Please note that all values here are machine-learned estimates of the indicated method's results, not actual calculations or measurements. Some random noise has been added.

Estimated pair binding strength (energy by which the neutral pair lies below its separate neutral constituents) for the 1NN complex of the Nb_i defect with La on the In sublattice in In2O3 (Ia-3) (ML-estimated HSE06): 0.02 eV.
For monolayer WS2 with Ag substituting for W sitting right next to Sc on the W sublattice, ML-estimated HSE06 gives the pair binding energy (neutral charge states, negative if unbound) as 0.77 eV.
Estimated neutral binding energy (referenced to the two isolated neutral defects, positive if pairing is favoured) for the first-neighbour pair formed by the Cu interstitial and one Mg atom in place of a host Si atom in zircon, ZrSiO4 (ML-estimated HSE06): about 5.76 eV.
The ML-estimated HSE06 value of the pair binding energy for an extra Hf atom between lattice sites and one Al atom in an interstitial position on neighbouring sites in bulk 2H-WSe2 (remark: all defects neutral) is about 0.6 eV.
With the ML-estimated HSE06 functional, the binding energy (drop in energy from two distant neutral defects to one neutral pair) for the W_Be substitutional defect and the Nb interstitial on neighbouring sites in wurtzite BeO works out to 1.3 eV.
ML-estimated HSE06 predicts the complex binding energy (sum of the two neutral formation energies minus that of the neutral pair) for an interstitial B atom directly beside Sc at a site normally held by N in Si2N2O to be about 7.8 eV.
